ML estimates for known or invented materials (not calculations)

cesium potassium lithium bromide (CsK2LiBr4) (Cmcm)
functional: ML-r2SCAN+rVV10
electron band mass: 0.41 m_0

LiOH·4H2O (P21/c)
functional: ML-r2SCAN+rVV10
electron band mass: 0.57 m_0

strontium aluminum molybdenum oxide (Sr6AlMo3O14) (C2)
functional: ML-r2SCAN+U
electron band mass: 2.60 m_0

protactinium vanadium oxide (PaVO5) (C2/c)
functional: ML-r²SCAN
electron band mass: 3.4 m_0

Sr3Y2Ge3O12 (P321)
functional: ML-r²SCAN
electron band mass: 0.46 m_0

Mn2Ga3CoS3Cl3 (P1)
functional: ML-r2SCAN+rVV10
electron band mass: 4.3 m_0

cesium potassium tantalum selenide (CsK2TaSe4) (I-42m)
functional: ML-r2SCAN+rVV10
electron band mass: 1.11 m_0

C4B5AgBa4S2 (P-1)
functional: ML-r2SCAN+rVV10
electron band mass: 0.68 m_0

bismuth zinc zirconium oxide (Bi2ZnZrO6) (R3)
functional: ML-r2SCAN+rVV10
electron band mass: 0.80 m_0

Cs2BaSrI6 (P21/c)
functional: ML-r2SCAN+rVV10
electron band mass: 0.59 m_0

CsK3Sb2O5 (P-42m)
functional: ML-r²SCAN
electron band mass: 1.56 m_0

lanthanum bismuth manganese oxide (LaBiMn2O6) (Pnma)
functional: ML-r2SCAN+U
electron band mass: 1.19 m_0

lanthanum neptunium oxide (LaNpO5) (C2/c)
functional: ML-r²SCAN
electron band mass: 15.7 m_0

cesium europium lead chloride (Cs3EuPb2Cl9) (Pm-3m)
functional: ML-r2SCAN+rVV10
electron band mass: 0.44 m_0

N12H8O4Pb (C2/c)
functional: ML-r2SCAN+rVV10
electron band mass: 3.0 m_0

C7H11NO8Sr (P-1)
functional: ML-r²SCAN
electron band mass: 9.1 m_0